Crystal; Space group; Functional; Result
Hf5Al5Ga10Ni8Pt12; P4/mmm; ML-r2SCAN meta-GGA; imaginary part of the interband dielectric function at 0.75 eV 37
Sr2RuIrGe4; Amm2, #38; ML-r2SCAN meta-GGA; density of states at the Fermi energy 0.49 per eV per atom
GaGeSiSe4; I-4, #82; ML-r2SCAN+rVV10; DFT+SOC formation energy -0.4 eV atom⁻¹
YGaC6; P6/mmm, #191; ML-r2SCAN+D4; density of states at the Fermi energy 0.19 per eV per atom
Pt5InV4; P4/mmm, #123; ML-r2SCAN meta-GGA; spectral width of the indefinite-permittivity range 0.00 eV
Y2RhPt3Sn4; P-4m2, #115; ML-r2SCAN meta-GGA; C33 161 GPa
BaAl2SiS6; P1, #1; ML-r2SCAN meta-GGA; largest effective transverse piezoelectric coefficient of a clamped film 0.5 C m⁻²
V6Ag7; R-3m, #166; ML-r2SCAN meta-GGA; C33 184 GPa
Y4O4I3Cl; Amm2; ML-r2SCAN shifted to the HSE06 gap with spin–orbit coupling; linear absorption coefficient (direct transitions, 589 nm) 0 per μm
Sc2Pt3Sn; P-31m, #162; ML-r2SCAN meta-GGA; DOS(EF) (with SOC) 0.43 per eV per atom
Fe5Mo2O12; Pmn21; ML-HSE06 hybrid DFT; n 2.5
Ba2IrSi2; C2/m; ML-r2SCAN meta-GGA; unscreened intraband plasma energy 2.5 eV
InHfF4; C2/c; ML-r2SCAN+U; estimated direct-gap volume deformation potential aV 1.0 eV
SrV2(P2O7)2; P-1, #2; ML-r2SCAN+U; first-order pressure coefficient of the electronic gap 0 meV/GPa
Pt2GaSe5F; Cmc21, #36; ML-r2SCAN meta-GGA; volume per atom 21 Å^3/atom
Cs3Ga2F9; P63/mmc; ML-r2SCAN+U; transverse speed of sound 1.6 km/s